# Predictions of a model fitted to DFT for possibly hypothetical materials (not simulated directly)

At the ML-r2SCAN+rVV10 level, tetragonal Tb3TlIn2Br6Cl12 in P4nc shows a compression modulus of 16.8 GPa.
According to ML-r2SCAN+rVV10, orthorhombic Ta2FeCoGeSb in I212121 has a compression modulus of 204 GPa.
At the ML-DFT-r2SCAN level, rhombohedral NaPbF3 in R3c shows a compression modulus of 35.6 GPa.
At the ML-DFT-r2SCAN level, tetragonal YVSc2 in P4/mmm shows a compression modulus of 54 GPa.
At the ML-r2SCAN+rVV10 level, monoclinic ScAs3S6 in P21/c shows a compression modulus of 26.8 GPa.
At the ML-DFT-r2SCAN level, trigonal Ta10Ge6Si in P-31m shows a compression modulus of 210 GPa.
According to ML-r2SCAN+rVV10, tetragonal MgZnAl2As4 in I-42m has a compression modulus of 65 GPa.
According to ML-r2SCAN+rVV10, rhombohedral CaLa2N in R3m has a compression modulus of 35.3 GPa.
According to ML-DFT-r2SCAN, SrAgZn2Sn in P-3m1 has a compression modulus of 53 GPa.
According to ML-r2SCAN+rVV10, monoclinic Rb8NaMg7Bi8 in Cc has a compression modulus of 19.5 GPa.
According to ML-DFT-r2SCAN, monoclinic Hf3O5 in P21/m has a compression modulus of 208 GPa.
At the ML-r2SCAN+rVV10 level, monoclinic Li4MgGe2S7 in Cc shows a compression modulus of 38.0 GPa.
According to ML-r2SCAN+rVV10, cubic Al16Co9Cu3NiRu3 in Im-3m has a compression modulus of 174 GPa.
According to ML-DFT-r2SCAN, orthorhombic Y2AlSnGe in Pmmn has a compression modulus of 74 GPa.
According to ML-DFT-r2SCAN, monoclinic CsHgGaTe3 in C2/c has a compression modulus of 18.4 GPa.
At the ML-DFT-r2SCAN level, orthorhombic Mn2Rh3Zn3 in Cmmm shows a compression modulus of 160 GPa.